According to ML-r2SCAN+rVV10 with HSE06 band edges, Pr2O2Te(103) covered by Ir3Si4(100) (remark: this method failed a lab check; 4f levels left out) has an n-type barrier height of 0.88 eV.
At the ML-HSE06 with spin–orbit coupling level, GaAs/Hg0.1875Zn0.375Mg0.4375S on GaP(001) (remark: this method failed a lab check) shows a hole barrier from GaAs into Hg0.1875Zn0.375Mg0.4375S of 1.78 eV.
At the ML-r²SCAN level, the molybdenum–cesium anti-site defect pair in CsNaMo12Se14 in P-3m1 (charge: 0) shows a formation energy of a close antisite pair of 5.01 eV.
At the ML-r2SCAN+rVV10 with HSE06 band edges level, BAs(110) on top of Ca2Sn(001) shows a hole barrier from BAs into Ca2Sn of -0.71 eV.
At the ML-r²SCAN level, Be2Al2GaRhO7 in R3m shows a bulk elastic modulus of 227 GPa.
At the ML-r²SCAN level, Mo54Y21Co15B10 amorphous alloy (remark: a learned potential made the glass; the modulus is about 15% above a fully relaxed glass's) shows a modulus of elasticity in tension of 100 GPa.
At the ML-r²SCAN level, a (1 0 1)-oriented surface of YAu3 in Pmmn shows a work function φ of 4.66 eV.
At the ML-r2SCAN+rVV10 level, YPt7Sb2 in I4/mmm shows a modulus of rigidity (G) of 53 GPa.
According to ML-r2SCANh, C4H9NaO7 in P-1 (remark: without LO-TO splitting) has a top zone-centre optical mode of 3597 cm^-1.
At the ML-r²SCAN level, Ba3SrNb6V2O24 in P1 (at 300 K) shows an isotopically pure lattice thermal conductivity of 1.45 W m-1 K-1.
At the ML-HSE level, Sr14Sn3P12 in R3 shows a high-frequency dielectric constant of 8.0.
At the ML model of an optimally tuned hybrid with spin-orbit coupling level, BeCdS2 in P6222 shows an estimated energy gap of 3.51 eV.
At the ML-TASK level, TiSnF6 in C2/m shows an estimated energy gap of 3.33 eV.
According to ML-r²SCAN, Mg4Pt2S9 in P-3c1 has a bulk elastic modulus of 84 GPa.
At the ML-r²SCAN level, the amorphous SiO2/HfO2 interface modified by an oxide layer of 75 at.% Zr and 25 at.% Ba on a cation basis (remark: a learned potential made the glass; this method failed a lab check; the HfO2 is largely crystalline) shows a gate threshold voltage shift of -0.530 V.
According to ML-r2SCAN+rVV10 with HSE06 band edges, the 1L-PdSe2/ZrSiS interface (remark: this method failed a lab check) has an n-type barrier height of 1.10 eV.